Machine-learning estimates, not calculations

| Formula | System | Method | Remark | +6/+5 level relative to the VBM [eV] |
|---|---|---|---|---|
| m-HfO2 | first-neighbour pair formed by one Co atom in an interstitial position and substitutional S on the O site | surrogate HSE06 | shallow levels aren't counted | 0.9 |